Machine-learning estimates, not calculations

We ran estimated HSE06 on the Nb–vacancy complex (Nb_Si–V_Si) in sinoite (disilicon dinitride oxide) and found that its binding energy (positive if they attract) (between neutral defects) is 2.99 eV.
We ran ML-HSE06 on the As–C complex (As_O–C_O) in alpha-alumina (space group R-3c) and found that its binding energy (positive if they attract) (As_O(+2) + C_O(+3) → As_O–C_O(+5)) is 1.74 eV.
When Si on B's site next to interstitial Be in BN (space group F-43m) is calculated with estimated HSE06, the binding energy (positive if they attract) (Si_B(+1) + Be_i(0) → Si_B–Be_i(+1)) is 0.9 eV.
We ran ML-r2SCAN on N migration by the interstitial mechanism in ZrO2 (space group P42/nmc) (tetragonal, charge -1) and found that its migration barrier is 1.35 eV.
When the Cl–H complex (Cl_Si–H_i) in 3C-silicon carbide is calculated with surrogate HSE06, the binding energy (positive if they attract) (Cl_Si(+1) + H_i(-1) → Cl_Si–H_i(0)) is 1.84 eV.
When the Sn–vacancy complex (Sn_La–V_O) in hexagonal lanthanum oxide (space group P-3m1) is calculated with ML-predicted HSE06 (remark: shallow levels aren't counted), the transition level below conduction band (-2/-3) is 0.7 eV.
We ran ML-HSE06 on Al on Hf's site next to Lu on Hf's site in monoclinic HfO2 (space group P21/c) (remark: shallow levels aren't counted) and found that its transition level above valence band (0/-2) is 1.43 eV.
We ran ML-HSE06 on S on O's site next to interstitial K in bixbyite In2O3 (space group Ia-3) (remark: shallow levels aren't counted) and found that its transition level below conduction band (+5/+3) is 2.1 eV.